# Surrogate-model predictions for known or invented materials

ML-r²SCAN run on a-HfO2–largely disordered TiNi interface, with 4.5 interfacial O atoms per nm² (remark: a learned potential made the glass) finished: unrelaxed work of separation = 4.0 J/m^2
ML-r²SCAN run on a-HfO2–BaCd interface, with 4.5 interfacial O atoms per nm² (remark: a learned potential made the glass) finished: unrelaxed work of separation = 2.8 J/m^2
ML-r²SCAN run on a-HfO2–largely disordered PbHf interface, with 2 interfacial O atoms per nm² (remark: a learned potential made the glass) finished: unrelaxed work of separation = 3.1 J/m^2
ML-r²SCAN run on crystalline Rh3Ru on amorphous HfSiO4 with 7 O/nm² between them (remark: a learned potential made the glass) finished: unrelaxed work of separation = 0.8 J/m^2
ML-r²SCAN run on a-SiO2–crystalline ZrRe interface (remark: a learned potential made the glass) finished: unrelaxed work of separation = 3.1 J/m^2
ML-r²SCAN run on a-ZrO2–Sc3Nb interface (remark: a learned potential made the glass) finished: unrelaxed work of separation = 4.8 J/m^2
ML-r²SCAN run on a-Al2O3–largely disordered BeTi interface (remark: a learned potential made the glass) finished: unrelaxed work of separation = 4.0 J/m^2
ML-r²SCAN run on crystalline TaV on amorphous HfO2 (remark: a learned potential made the glass) finished: unrelaxed work of separation = 3.6 J/m^2
ML-r²SCAN run on a-SiO2–PtSn interface (remark: a learned potential made the glass) finished: unrelaxed work of separation = 0.1 J/m^2
ML-r²SCAN run on crystalline Ga3CuN4 on amorphous Al2O3 (remark: a learned potential made the glass) finished: unrelaxed work of separation = 1.7 J/m^2
ML-r²SCAN run on a-HfO2–Ti3Sb interface (remark: a learned potential made the glass) finished: unrelaxed work of separation = 2.3 J/m^2
ML-r²SCAN run on a-ZrO2–Zr3Nb interface, with 4.5 interfacial O atoms per nm² (remark: a learned potential made the glass) finished: unrelaxed work of separation = 3.7 J/m^2